Surrogate-model predictions

At the ML-estimated r2SCAN+rVV10 level, triclinic Fe3Al2Si3(001) on top of cubic KBr(100) shows a work of separation of 0.53 J/m².
At the ML-estimated r2SCAN+rVV10 level, the Cu2O(111) (cuprite type)–Al(111) interface (remark: this method failed a lab check: a work of adhesion's change between two substrates) shows a work of separation of 2.04 J/m².
According to ML-estimated r2SCAN+rVV10, tetragonal Ti2N(110) on top of tetragonal BaAu2O4(112) (remark: this method failed a lab check: work of separation) has a work of separation of 7.36 J/m².
At the ML-estimated r2SCAN+rVV10 level, tetragonal Ba2Nb5O9(001) on top of cubic LuRh2(100) shows a work of separation of 2.05 J/m².
At the ML-estimated r2SCAN+rVV10 level, P-6m2 ZrTe(10-11) on Pbcm PbO(100) (remark: this method failed a lab check: work of separation) shows a work of separation of 0.76 J/m².
At the ML-estimated r2SCAN+rVV10 level, Im-3m Li(110) on P63/mmc NiSb(10-10) shows a work of separation of 1.94 J/m².
According to ML-estimated r2SCAN+rVV10, cubic ScSe(100) on top of trigonal SnS2(0001) (remark: this method failed a lab check: work of separation) has a work of separation of 1.38 J/m².
At the ML-estimated r2SCAN+rVV10 level, cubic SrTiO3(110) on top of hexagonal CdSe(11-20) shows a work of separation of 0.35 J/m².